Machine-learning estimates, not calculations

monoclinic HfO2 in P21/c, Be on Hf's site next to Sc on Hf's site by ML-HSE06 → binding energy (neutral pair from neutral constituents, positive = bound) 1.09 eV